Estimated by a model fitted to DFT

Formula & Theory & Remark & Work of separation [J/m²] \\
\hline
Ni3Si (110)/NaBr (110) & estimated r2SCAN+rVV10 & this method failed a lab check: work of separation & 0.99 \\
Ir3Ge7 (110)/Ni (111) & estimated r2SCAN+rVV10 & - & 3.36 \\
P6/mmm LaGa2(0001) on I4/mmm Th2N2Te(102) & estimated r2SCAN+rVV10 & this method failed a lab check: work of separation & 1.29 \\
Pm-3m RuAl(100) on Pm-3m LaB6(111) & estimated r2SCAN+rVV10 & - & 3.95 \\
HoTl (110)/Mo (100) & estimated r2SCAN+rVV10 & - & 3.47 \\
TaB (010)/PbTe (100) & estimated r2SCAN+rVV10 & this method failed a lab check: work of separation & 2.45 \\
TiAl(101) on Cu2O(111) (cuprite structure) & estimated r2SCAN+rVV10 & this method failed a lab check: a work of adhesion's change between two substrates & 3.06 \\
Pnma PtSi(011) on I41/a BaWO4(101) & estimated r2SCAN+rVV10 & this method failed a lab check: work of separation & 0.84 \\
V (110)–C-terminated WC (0001) interface & estimated r2SCAN+rVV10 & this method has passed no lab check, and failed one on pairs that react & 9.37 \\
Im-3m Ra(100) on Pa-3 PdAs2(100) & estimated r2SCAN+rVV10 & - & 1.81 \\
MnPS3 (001)/AuI (001) & estimated r2SCAN+rVV10 & - & 0.22 \\
Co2B (101)/Li (100) & estimated r2SCAN+rVV10 & - & 2.64 \\
Fm-3m LaH2(111) on Pm-3m HoTl(111) & estimated r2SCAN+rVV10 & - & 1.5 \\
Gd2BiO2 (001)/LaRh (010) & estimated r2SCAN+rVV10 & - & 1.76 \\
F-43m GaN(110) on Im-3 CoSb3(110) & estimated r2SCAN+rVV10 & - & 1.37 \\
RuAl (111)/rhombohedral Al2O3 (0001) & estimated r2SCAN+rVV10 & this method failed a lab check: work of separation & 1.7 \\
Ba2ZrO4 (001)/cubic C (111) & estimated r2SCAN+rVV10 & - & 0.1 \\
BaCu2S2 (100)/As2Te3 (100) & estimated r2SCAN+rVV10 & - & 0.89 \\
CuPd (110)–Zr-terminated CaZrO3 (010) interface & estimated r2SCAN+rVV10 & this method failed a lab check: a work of adhesion's change between two substrates & 1.39 \\
Cmcm TiSi2(010) on Im-3m Nb(110) & estimated r2SCAN+rVV10 & - & 4.55 \\
LaCuO3 (11-20)/NiSi2 (110) & estimated r2SCAN+rVV10 & - & 3.47 \\
Pm-3m MgAg(110) on F-43m NbFeSb(110) & estimated r2SCAN+rVV10 & this method failed a lab check: work of separation & 2.27 \\
Cu3TaSe4 (100)/LaBO3 (100) & estimated r2SCAN+rVV10 & - & 0.71 \\
RhSi (111)/ZrTe2 (0001) & estimated r2SCAN+rVV10 & - & 1.46 \\
V (111)/hexagonal C (0001) & estimated r2SCAN+rVV10 & - & 1.62 \\
Rh (110)/Mo3Ge (100) & estimated r2SCAN+rVV10 & - & 5.64 \\
Ru4Si3 (001)/MgSe (100) & estimated r2SCAN+rVV10 & this method failed a lab check: work of separation & 1.12 \\
Ti (0001)–zinc blende-type BN (110) interface & estimated r2SCAN+rVV10 & this method failed its lab check & 3.65 \\
I4/mmm ZrAl3(001) on Fd-3m SrPd2(110) & estimated r2SCAN+rVV10 & - & 3.23 \\
Pnma SrNbO3(101) on Fm-3m Cu(100) & estimated r2SCAN+rVV10 & - & 1.77 \\
Ba(110) on MgCO3(10−14) (calcite structure) & estimated r2SCAN+rVV10 & this method failed a lab check: a work of adhesion's change between two substrates & 0.69 \\
Cu3Au (111)–K-terminated KMgF3 (001) interface & estimated r2SCAN+rVV10 & this method failed a lab check: a work of adhesion's change between two substrates & 0.32 \\